Estimates for ideal, clean interfaces

We ran ML-r2SCAN+rVV10 on R-3m PtCoO2(01-12) on P-3m1 CaMg2N2(10-11) (remark: this method failed a lab check: work of separation) and found that its ideal work of separation is 1.21 J/m^2.
We ran ML-r2SCAN+rVV10 on P63/mmc Ru(10-10) on P21212 Pd7Se4(110) and found that its ideal work of separation is 3.37 J/m^2.